Learned estimates of DFT results for known or invented materials

With ML-HSE06, we obtain for Ag3Cd2ZnF9 (P-3m1, #164) an estimated electronic band gap of 3.18 eV. Calculations on monolayer GaS on VSe2 with ML-r²SCAN+rVV10 yield a Wad (unrelaxed) of 0.26 J/m². Calculations on glassy Si0.97Ti0.03O1.24N0.507 with an ML model of a learned potential yield a mass density of 2.53 g/cm^3. Calculations on lead(001) on calcium tungstate (112) with ML-r²SCAN+rVV10 with HSE06 band edges yield an electron Schottky barrier of 1.10 eV.